Values estimated by a neural network for possibly hypothetical materials (not calculations)

ScMn4Zn3 (space group P4/mmm) by ML-DFT (r2SCAN) → E_form (SOC) -0.13 eV per atom
MgPtNi11 (space group C2/m) by ML-DFT (r2SCAN) → ε2 at 633 nm 21.6
CsTaSbPO7 (space group C2/m) by ML-DFT (r2SCAN) → predicted smallest direct gap including spin–orbit coupling (SOC) 3.89 eV
Sr2Pb(AsO4)2 (space group R-3m) by ML-r2SCAN shifted to the HSE06 gap → refractive index along the c axis at 589 nm 1.93